Task: estimate the ML-r2SCAN meta-GGA result for the (0001) Mn3Ge6WN12 surface (P-6).
Answer: surface energy 0.72 J/m²

Q: What does ML-r2SCAN+rVV10 give for amorphous Hf53Cr47 oxynitride with 39% N (remark: a learned potential made the glass)?
A: The density is 7.56 g/cm³.

Task: estimate the ML-r2SCAN+rVV10 result for tetragonal BaTiO3(100)/NiSb(10-10) (remark: this method failed a lab check).
Answer: work of separation 0.51 J/m²

Task: estimate the ML-r2SCAN meta-GGA result for the (010) surface of Hf6Sc3Co9As (Pca21).
Answer: surface energy 1.75 J/m²

Q: What does ML-r2SCAN+U give for Sr2FeCrO6 (Fm-3m)?
A: The plasma frequency is 1.81 eV.

Q: What does ML-r2SCAN with HSE06's shift give for amorphous Hf47Ta40Fe13 oxide (remark: a learned potential made the glass; this method failed a lab check)?
A: The estimated Tauc gap is 4.62 eV.

Q: What does ML-r2SCAN+U give for the (121) surface of CdFe2O4 (Pnma)?
A: The ionization energy is 5.82 eV.

Q: What does ML-r2SCAN+rVV10 give for the (11-26) CsYSc2Te4 surface (R-3m)?
A: The work function is 2.85 eV.

Q: What does ML-HSE06 hybrid DFT give for AlTe4IrAu2 (Pmmn)?
A: The estimated band gap is 0.40 eV.

Q: What does ML-r2SCAN+rVV10 with HSE06 band edges give for monolayer MoTe2 on VSe2 (remark: this method failed a lab check)?
A: The electron barrier is 1.18 eV.

Q: What does ML-r2SCAN+rVV10 give for the Co(10-10)–1L-ZrNCl interface?
A: The unrelaxed work of separation is 0.44 J/m².

Task: estimate the ML-r2SCAN with HSE06 band edges result for PdBi2 on AlN(0001) (remark: this method failed a lab check).
Answer: electron barrier 2.36 eV